Surrogate-model predictions

crystal  symmetry  system  theory  binding energy (positive if they attract) (Fermi level at mid-gap) [eV]
HfO2  Pca21  Zr_Hf-Na_i complex  ML-estimated HSE06  0.02